Estimates, from a fitted model

# ML-estimated thermal conductivity [W/(cm K)]; ML-estimated formation enthalpy [eV/atom]; ML-estimated Debye temperature [K]
O$_7$Pt$_2$Sc$_2$ = 0.108 -2.15 473
Zr3Sn2Te6 = 0.0439 -0.87 197
Al$_8$Cr$_4$Dy = 0.063 -0.26 508
Ni$_4$S$_3$ [C2/m, #12] = 0.223 -0.45 413
Ag$_3$Cr$_3$N$_2$O$_{29}$W$_6$ = 0.0156 -1.73 323
As$_3$LaMg$_3$ [P6$_3$/mmc, #194] = 0.0333 -1.01 326
europium disilicate = 0.0499 -3.37 429
aluminum monosulfide = 0.116 -1.22 323
Ag$_5$RbTe$_3$ = 0.00193 -0.34 136
CdSiTe5Yb4 = 0.0081 -1.26 175
BH$_9$N$_4$ = 0.0290 -0.39 389
Ag$_8$Ga$_2$Se$_{11}$Ti$_2$ = 0.00288 -0.52 174
Sr$_{0.8}$Ca$_{1.2}$NI = 0.0196 -1.40 277
Sc2NiSe4 = 0.0205 -1.43 274
La$_{0.03}$Sc$_{0.97}$C$_4$NO$_{10}$ [P6$_2$22, #180] = 0.0347 -1.58 334
Ge$_2$HO$_6$Sc = 0.051 -2.34 483
YbBe2Sb2 = 0.051 -0.45 260
Ag$_2$Cl$_3$Cs = 0.00194 -1.19 121
Fe$_5$O$_{12}$Sm$_3$ = 0.0481 -2.56 500
Cd$_{0.25}$Mn$_{0.75}$Se = 0.0268 -0.78 184
P$_5$RbSiZn$_5$ = 0.0223 -0.46 341
CsEu$_2$H$_3$O = 0.0183 -1.25 216
AlK$_5$Se$_4$ = 0.0093 -1.39 183
Ta$_{1.77}$Sb$_{2.23}$ = 0.0494 -0.27 245